ML estimates (not calculations)

[ML-r2SCAN+rVV10] a-Si0.4H0.36N0.16B0.08 (ρ = 1.956 g/cm³) (remark: a learned potential made the glass): E = 69 GPa
[ML-r2SCAN+rVV10] amorphous Si82La12Al6 oxynitride with 62% N (remark: a learned potential made the glass): E = 160 GPa
[ML-r2SCAN+rVV10] amorphous Zr44Fe26Mg17Si13 oxide (remark: a learned potential made the glass): E = 115 GPa
[ML-r2SCAN meta-GGA] amorphous Cu63Zr37 (remark: a learned potential made the glass; the modulus is about 15% above a fully relaxed glass's): E = 86 GPa
[ML-r2SCAN+rVV10] a-Zn0.57Hf0.36Ba0.07O1.36 (remark: a learned potential made the glass): E = 100 GPa
[ML-r2SCAN+rVV10] a-Hf0.45Mg0.39Zr0.16OxNy (N/(N+O) = 0.34) (remark: a learned potential made the glass): E = 145 GPa
[ML-r2SCAN+rVV10] a-Ge25S14Si61 (remark: a learned potential made the glass): E = 88 GPa
[ML-r2SCAN+rVV10] a-B0.75Te0.25O1.625 (remark: a learned potential made the glass): E = 39.7 GPa